{"formula": "V₄AuGaC₂", "sg": "P-6m2, hexagonal", "case": "(10-11) face", "xc": "ML-r²SCAN", "specific surface energy [J m-2]": 2.15}
{"formula": "InSiAgSe₂O₂", "sg": "P-1, triclinic", "case": "(100) face", "xc": "ML-r²SCAN", "specific surface energy [J m-2]": 0.24}
{"formula": "TiMo₆S₈", "sg": "R-3, rhombohedral", "case": "(10-11) face", "xc": "ML-r²SCAN", "specific surface energy [J m-2]": 0.56}
{"formula": "cobalt monogermanide (CoGe)", "sg": "P2₁3, cubic", "case": "(100) face", "xc": "ML-r²SCAN", "specific surface energy [J m-2]": 1.24}